Machine-learning estimates, not calculations

beta-gallium oxide, defect pair of Ti replacing Ga and Ta replacing Ga by ML-HSE06 => complex binding energy for Ta_Ga^+ + Ti_Ga^0 → (Ta_Ga-Ti_Ga)^+ (isolated defects minus complex) 0.14 eV